Estimated by a model fitted to DFT

According to surrogate r2SCAN+rVV10, Cu3Sn (001) (Pmmn) with a CoAl (100) (Pm-3m) overlayer has an interfacial work of separation of 4.06 J/m^2.
According to surrogate r2SCAN+rVV10, InN (11-20) (P6_3mc) with a Pt (110) (Fm-3m) overlayer (remark: this method failed a lab check: work of separation) has an interfacial work of separation of 2.79 J/m^2.
At the surrogate r2SCAN+rVV10 level, P4/mmm CoPt(001) on I4/mcm Nb5Ge3(110) shows an interfacial work of separation of 4.95 J/m^2.
According to surrogate r2SCAN+rVV10, Im-3m Li(110) on P21/c La2SiO5(010) (remark: this method failed a lab check: work of separation) has an interfacial work of separation of 0.97 J/m^2.
At the surrogate r2SCAN+rVV10 level, SnTe (110) (Fm-3m) with a KTaO3 (110) (Pm-3m) overlayer shows an interfacial work of separation of 0.51 J/m^2.
According to surrogate r2SCAN+rVV10, CdSe (110) (F-43m) with a LaRh (010) (Cmcm) overlayer (remark: this method failed a lab check: work of separation) has an interfacial work of separation of 1.31 J/m^2.
At the surrogate r2SCAN+rVV10 level, TiS3 (10-1) (P2_1/m) with a Rb2Te (110) (Fm-3m) overlayer shows an interfacial work of separation of 0.37 J/m^2.
According to surrogate r2SCAN+rVV10, AlTi4N3 (0001) (P6_3/mmc) with an Er (10-11) (P6_3/mmc) overlayer has an interfacial work of separation of 3.26 J/m^2.
At the surrogate r2SCAN+rVV10 level, Ni3B (010) (Pnma) with a Cu3Al (021) (Pmmn) overlayer shows an interfacial work of separation of 4.69 J/m^2.
According to surrogate r2SCAN+rVV10, GdTaO4 (001) (P2/c) with a ZrH2 (101) (I4/mmm) overlayer (remark: this method failed a lab check: work of separation) has an interfacial work of separation of 1.35 J/m^2.
According to surrogate r2SCAN+rVV10, HfMo2 (110) (Fd-3m) with a PtCoO2 (0001) (R-3m) overlayer has an interfacial work of separation of 6.92 J/m^2.
At the surrogate r2SCAN+rVV10 level, PdS (001) (P4_2/m) with an AgLaOS (001) (P4/nmm) overlayer shows an interfacial work of separation of 1.52 J/m^2.
At the surrogate r2SCAN+rVV10 level, BaHCl (001) (P4/nmm) with a NbGa3 (001) (I4/mmm) overlayer (remark: this method failed a lab check: work of separation) shows an interfacial work of separation of 0.47 J/m^2.
At the surrogate r2SCAN+rVV10 level, Re (0001)/BeO (11−20) (remark: this method failed a lab check: a work of adhesion's change between two substrates) shows an interfacial work of separation of 1.12 J/m^2.
According to surrogate r2SCAN+rVV10, TiN(001) on IrSi(011) (MnP structure) (remark: this method has passed no lab check, and failed one on pairs that react) has an interfacial work of separation of 2.09 J/m^2.
At the surrogate r2SCAN+rVV10 level, Na3AgO2 (001) (Ibam) with a WO3 (001) (P4/nmm) overlayer shows an interfacial work of separation of 0.65 J/m^2.
At the surrogate r2SCAN+rVV10 level, WTe2 (001) (Pmn2_1) with a Cd (10-10) (P6_3/mmc) overlayer shows an interfacial work of separation of 0.47 J/m^2.
According to surrogate r2SCAN+rVV10, TiSe (10-10) (P6_3/mmc) with a TaP (101) (I4_1md) overlayer has an interfacial work of separation of 1.77 J/m^2.
According to surrogate r2SCAN+rVV10, AlAs (110) (F-43m) with a ScGe2 (021) (Cmcm) overlayer (remark: this method failed a lab check: work of separation) has an interfacial work of separation of 1.42 J/m^2.
According to surrogate r2SCAN+rVV10, IrGe4 (0001) (P3_121) with a V3B2 (110) (P4/mbm) overlayer has an interfacial work of separation of 4.33 J/m^2.
According to surrogate r2SCAN+rVV10, Cu2ZnGeSe4 (001) (I-42m) with a SnSe (010) (Cmcm) overlayer has an interfacial work of separation of 0.49 J/m^2.
At the surrogate r2SCAN+rVV10 level, SrAg5 (0001) (P6/mmm) with a LaB6 (111) (Pm-3m) overlayer shows an interfacial work of separation of 1.6 J/m^2.
At the surrogate r2SCAN+rVV10 level, MgAg (100) (Pm-3m) with a Hf2S (10-12) (P6_3/mmc) overlayer shows an interfacial work of separation of 2.75 J/m^2.
According to surrogate r2SCAN+rVV10, ThIr5 (11-21) (P6/mmm) with a LuIr2 (111) (Fd-3m) overlayer has an interfacial work of separation of 4.42 J/m^2.
At the surrogate r2SCAN+rVV10 level, ZnS (110) (F-43m) with a ScPdSb (110) (F-43m) overlayer shows an interfacial work of separation of 0.94 J/m^2.
According to surrogate r2SCAN+rVV10, Cd (0001) (P6_3/mmc) with a Ni3Si (100) (Pm-3m) overlayer has an interfacial work of separation of 2.72 J/m^2.
According to surrogate r2SCAN+rVV10, CuInO2 (01-12) (R-3m) with a WSi2 (001) (I4/mmm) overlayer (remark: this method failed a lab check: work of separation) has an interfacial work of separation of 2.19 J/m^2.
According to surrogate r2SCAN+rVV10, YSb (100) (Fm-3m) with a NdGa2 (10-12) (P6/mmm) overlayer has an interfacial work of separation of 1.49 J/m^2.
At the surrogate r2SCAN+rVV10 level, P-421m BaSe3(100) on R-3m KLaS2(10-11) shows an interfacial work of separation of 0.8 J/m^2.
At the surrogate r2SCAN+rVV10 level, CuAu3 (111) (Pm-3m) with a WC (10-11) (P-6m2) overlayer shows an interfacial work of separation of 3.22 J/m^2.
At the surrogate r2SCAN+rVV10 level, MgAl2Se4 (0001) (R-3m) with a TmTl (110) (Pm-3m) overlayer (remark: this method failed a lab check: work of separation) shows an interfacial work of separation of 0.73 J/m^2.
According to surrogate r2SCAN+rVV10, Pnma LaRhO3(100) on R-3m Ba3As2O8(01-12) has an interfacial work of separation of 1.4 J/m^2.